* Sn5MnCo4Cu10S20 (space group I-4, #82): ML-HSE06 predicted band gap 1.56 eV
* ZrAl3Ag2F17 (space group Cm): ML-HSE06 predicted band gap 2.78 eV
* La14Y3Zn7SbPb7S41 (space group I4/mcm, #140): ML-HSE06 predicted band gap 1.81 eV
* ordered BeGe0.5Si0.5P2 (space group I-4, #82): ML-HSE06 predicted band gap 1.55 eV
* Cs3AlTi2O7 (space group C2/c): ML-HSE06 predicted band gap 5.66 eV
* Rh4IrGa6Zn3Ta (space group P4/mmm, #123): ML-HSE06 predicted band gap 0.00 eV
* C9H11NOS (space group P-1): ML-DD-r2SCANH with spin-orbit coupling predicted band gap 5.48 eV
* ZnAl19Be2B2NO33 (space group P4_2/m, #84): ML-HSE06 predicted band gap 6.41 eV